Machine-learning estimates, not calculations

{"compound": "I4/mmm MoSi2(101) on Pm-3m MgAu(100)", "method": "surrogate r2SCAN+rVV10", "work of separation [J/m2]": 2.48}
{"compound": "NiAl(110)/Ti-terminated Ti₅Si₃(0001) (Mn5Si3 structure) interface", "method": "surrogate r2SCAN+rVV10", "remark": "this method has passed no lab check, and failed one on pairs that react", "work of separation [J/m2]": 2.73}
{"compound": "P3̄m1 SnS₂(0001)/P6₃mc ZnS(101̄0)", "method": "surrogate r2SCAN+rVV10", "work of separation [J/m2]": 0.3}
{"compound": "Pnma SrNbO₃(010)/Fm3̄m NaBr(100)", "method": "surrogate r2SCAN+rVV10", "remark": "this method failed a lab check: work of separation", "work of separation [J/m2]": 1.05}
{"compound": "Fm3̄m Cu(111)/Pnma BaSi₂O₅(100)", "method": "surrogate r2SCAN+rVV10", "remark": "this method failed a lab check: work of separation", "work of separation [J/m2]": 0.36}
{"compound": "I4/m Hf5Te4(110) on Pm-3n Nb3Te(100)", "method": "surrogate r2SCAN+rVV10", "work of separation [J/m2]": 1.87}
{"compound": "C2/m Nb₂Se(001)/Fm3̄m ZrO₂(111)", "method": "surrogate r2SCAN+rVV10", "remark": "this method failed a lab check: work of separation", "work of separation [J/m2]": 0.88}
{"compound": "AgMg(110) on Ti-ended Ti3SiC2(0001) (312 MAX structure)", "method": "surrogate r2SCAN+rVV10", "remark": "this method has passed no lab check, and failed one on pairs that react", "work of separation [J/m2]": 3.04}
{"compound": "I4/mmm TaNi2(001) on Pa-3 PdSb2(110)", "method": "surrogate r2SCAN+rVV10", "work of separation [J/m2]": 3.19}
{"compound": "Pm-3m PrB6(111) on Cmcm SrSn(010)", "method": "surrogate r2SCAN+rVV10", "work of separation [J/m2]": 0.92}
{"compound": "Pm3̄m SrTl(110)/P6₃/mmc InSe(0001)", "method": "surrogate r2SCAN+rVV10", "remark": "this method failed a lab check: work of separation", "work of separation [J/m2]": 0.65}
{"compound": "Pm-3n Nb3Au(100) on Fm-3m Al(111)", "method": "surrogate r2SCAN+rVV10", "work of separation [J/m2]": 3.41}
{"compound": "Cmcm NbB(001)/Fm3̄m Au(111)", "method": "surrogate r2SCAN+rVV10", "work of separation [J/m2]": 2.99}
{"compound": "P4/mmm TiAl(001)/P6̄m2 NbN(101̄1)", "method": "surrogate r2SCAN+rVV10", "work of separation [J/m2]": 4.29}
{"compound": "Cmcm Sr₂Ta₂O₇(010)/R3̄m Ba₃As₂O₈(011̄2)", "method": "surrogate r2SCAN+rVV10", "work of separation [J/m2]": 1.17}
{"compound": "P6₃/mmc Nb₂AlC(101̄0)/P6₃/mmc NbSe₂(0001)", "method": "surrogate r2SCAN+rVV10", "work of separation [J/m2]": 1.4}